| Compound | Symmetry | Case | Theory | Remark | Result |
|---|---|---|---|---|---|
| InTi2Te | Cmcm | Vac_{In}[0] defect, In-rich regime | ML-DFT (r2SCAN) | - | E_form 2.14 eV |
| junction between InGaAs (In fraction 0.75) and GaAsSb (Sb fraction 0.375), pseudomorphic on InP(001) | - | - | ML-HSE06 + SOC | this method failed a lab check | E_c(GaAs0.625Sb0.375) - E_c(In0.75Ga0.25As) 0.47 eV |
| MgSe | F-43m | magnesium vacancy diffusion, ion charge: 2, path: the easiest | ML-r²SCAN+rVV10 on a learned potential's paths | - | activation energy for migration 0.76 eV |
| La(111) on a RuB2(210) substrate | - | - | ML-r²SCAN+rVV10 | this method failed a lab check | ideal work of separation (W_sep) 3.46 J m-2 |
| ZnOHHg | Pbca | - | ML-DFT (r2SCAN) | - | K_0 36.5 GPa |
| AgNiInF6 | P42nm | - | ML-DFT (r2SCAN) | - | optical dielectric constant 2.58 |
| Ta2SrS6 | C2/m | - | ML-DFT (r2SCAN) | - | K_0 34.8 GPa |
| Pd8Ag2Zr5 (1 0 7) | I4/mmm | - | ML-DFT (PBEsol) | - | specific surface energy 1.76 J m-2 |
| Sn2Hf4Ge3O15 | Immm | - | ML-r²SCAN+rVV10 | - | formation energy from the elements -2.63 eV/atom |
| WMoNb2Ti2Er2 | P3m1 | - | ML-DFT (PBEsol) | - | formation energy from the elements 0.08 eV/atom |
| GaSc2Cu3O6 (0001) | P6_322 | - | ML-DFT (r2SCAN) | - | ionization potential (IP) 4.97 eV |
| AlCdSiP3 | Fddd | - | ML-HSEsol | - | static dielectric constant 10.9 |
| Y6Ge3N2 | I4/mmm | - | ML-DFT (r2SCAN) | - | formation energy from the elements -1.25 eV/atom |
| Tl6CdSi3Hg2Se4S8 | Cm | - | ML-r²SCAN+rVV10 | - | formation energy from the elements -0.57 eV/atom |
| Zn4BeO5 | R3m | O_{Zn} defect | ML-hybrid DFT (HSE06) | further charges may be stable | (+/0) level relative to the valence band maximum 0.84 eV |
| Zn(0001) on a LaScO3(001) substrate | - | - | ML-r²SCAN+rVV10 with HSE06 band edges | - | electron barrier height 2.32 eV |